an ML model of the study of a defect (r2SCAN, against HSE06's band edges) gives nickel at an interstitial site (Ni$_\text{i}$) in Ga$_2$SiSe in I$\bar{4}$2d (remark: further charges may be stable) a defect's formation energy in mid-gap, under the growth that favours it of 2.1 eV.